Bi5 In2 O12 (10-10) surface (P-6m2) | ML-r2SCAN+rVV10 | surface energy 0.7 J/m2
O8 Pb3 Si1 (P3_221) | ML-r2SCAN | estimated band gap 1.0 eV
Sc2Ge2O7 (C2/m), at 300 K | ML-r2SCAN+rVV10 | isotopically pure lattice thermal conductivity 7 W/(m K)
a-Hf0.8Be0.2O1.8/GaN interface | ML-r2SCAN with hybrid band edges (remark: a learned potential made the glass; this method failed a lab check) | electron barrier 2.0 eV
Al0.125Ga0.875P/AlP heterostructure, strained to In0.018Ga0.982As (110) | ML-HSE06 with spin–orbit coupling (remark: this method failed a lab check) | electron barrier from the first layer into the second -0.3 eV
a-Ti0.8Be0.2O1.8/GaN interface | ML-r2SCAN with hybrid band edges (remark: a learned potential made the glass; this method failed a lab check) | electron barrier 0.7 eV
O9 Pa2 Sn4 (I4/m), Pa_{i} | ML-HSE06 (remark: further charges may be stable) | transition level above valence band (0/-1) 2.2 eV
amorphous (HfO2)0.507(Al2O3)0.179(Ta2O5)0.172(Y2O3)0.142 | ML-r2SCAN+rVV10 (remark: a learned potential made the glass) | density 7.2 g/cm³